Values estimated by a neural network for materials that may not exist (not first-principles results)

When a cubic LuS(100)/rhombohedral Al2O3(0001) stack, coincidence cell 3 is calculated with ML-r²SCAN+rVV10 (remark: this method failed a lab check), the ideal work of separation is 1.41 J/m².

We ran ML-r²SCAN+rVV10 on R-3m CdCN2(11-20) on P31c Si3N4(10-10) (remark: this method failed a lab check) and found that its ideal work of separation is 2.14 J/m².

When Fm-3m Ag(110) on F-43m LiZnN(110), fit 2 is calculated with ML-r²SCAN+rVV10 (remark: this method failed a lab check), the ideal work of separation is 1.29 J/m².

We ran ML-r²SCAN+rVV10 on a hexagonal MoN(10-11)/monoclinic Ba3As14(010) stack (remark: this method failed a lab check) and found that its ideal work of separation is 1.87 J/m².

We ran ML-r²SCAN+rVV10 on P4/mbm KAlF4(001) on R-3c Al2O3(0001) (remark: this method failed a lab check) and found that its ideal work of separation is 1.04 J/m².

When a monoclinic Cu6Sn5(100)/orthorhombic BaCO3(101) stack is calculated with ML-r²SCAN+rVV10 (remark: this method failed a lab check), the ideal work of separation is 0.50 J/m².

When an orthorhombic AlGaN2(100) [wurtzite (11-20)]/tetragonal ZnF2(100) stack is calculated with ML-r²SCAN+rVV10 (remark: this method failed a lab check), the ideal work of separation is 2.74 J/m².

We ran ML-r²SCAN+rVV10 on a cubic Cs2PbCl6(111)/bixbyite Lu2O3(110) stack (remark: this method failed a lab check) and found that its ideal work of separation is 0.56 J/m².